# Approximate values from a learned model for real and hypothetical materials

When lanthanum hopping between interstitial positions in CrLa3O6 (R-3, No. 148) (ion charge: 3, path: the easiest) is calculated with ML-r2SCAN on a learned potential's paths, the migration energy is 1.3 eV. When copper hopping between interstitial positions in Cu2O2 (P63/mmc, No. 194) (ion charge: 1, path: the easiest) is calculated with ML-r2SCAN on a learned potential's paths, the migration energy is 0.3 eV. We ran ML-HSE06 on a learned potential's paths on cadmium vacancy hopping in chalcopyrite CdSiP2 (ion charge: 2, path: the easiest) and found that its migration energy is 0.7 eV. When Te migration by the interstitial mechanism in AcLa2Sb9Te18 (Cmmm) (path: the easiest) is calculated with ML-HSE06 on a learned potential's paths, the migration energy is 0.4 eV. When nitrogen vacancy hopping in YLaN2 (P4/mmm, No. 123) (path: the easiest) is calculated with ML-r2SCAN on a learned potential's paths, the migration energy is 1.5 eV. We ran ML-HSE06 on a learned potential's paths on selenium hopping between interstitial positions in CdMg3Se3S (P-43m, No. 215) (path: the easiest) and found that its migration energy is 0.5 eV. When calcium vacancy hopping in SnCaO3 (Pm-3m, No. 221) (ion charge: 2, path: the easiest) is calculated with ML-HSE06 on a learned potential's paths, the migration energy is 2.0 eV. We ran ML-r2SCAN on a learned potential's paths on titanium vacancy hopping in Ti3In2Se6 (C2/m, No. 12) (path: the easiest) and found that its migration energy is 1.2 eV.